Surrogate-model predictions

[ML-r2SCAN] θ-aluminium oxide [C2/m, #12], interstitial Fe diffusion, q=+2: migration barrier = 0.57 eV